Output of a DFT surrogate for known or invented materials (not simulated directly):

Formula & Space group & Case & Method & Remark & Result \\
\hline
tetragonal CdZnGe2P4 & I-4 & point defect Sb_Ge & ML-r²SCAN with HSE06 band edges & further charges may be stable & acceptor level (0/-) above Ev 1.65 eV \\
cubic magnesium difluoride (MgF2) & Fm-3m & point defect V_F & ML-r²SCAN with HSE06 band edges & further charges may be stable & donor level (+/0) above Ev 7.59 eV \\